Neural-network predictions for real and hypothetical materials (not first-principles results)

## CdZnSi₂O₆ (C2/c), T = 300 K
ML-r2SCAN meta-GGA results
κ_lat without phonon-isotope scattering: 5 W/(m K)

## MgGa4GeP6 (P21)
ML-r2SCAN meta-GGA results
direction-averaged phonon thermal conductivity of the isotopically pure crystal at 300 K from the Boltzmann transport equation with r2SCAN: 40 W/(m K)

## SrAlSiAs₃ (P2₁), T = 300 K
ML-r2SCAN meta-GGA results
κ_lat without phonon-isotope scattering: 3.1 W/(m K)

## RbSc₃Se₅ (C2/m), temperature: 300
ML-r2SCAN meta-GGA results
direction-averaged phonon thermal conductivity of the isotopically pure crystal at 300 K from the Boltzmann transport equation with r2SCAN: 1.5 W/(m K)